Surrogate-model predictions

[ML-estimated HSE06] monoclinic HfO2, Na on Hf's site next to Sr on Hf's site: binding energy (positive if they attract) (Na_Hf(-1) + Sr_Hf(-2) → Na_Hf–Sr_Hf(-3)) = 0.73 eV